# Estimates from a network trained on simulations for known or invented materials (not simulated directly)

Calculations on Nd4GaSe3 (I4/mmm) with ML-r²SCAN+rVV10 yield a shear modulus of 43.5 GPa.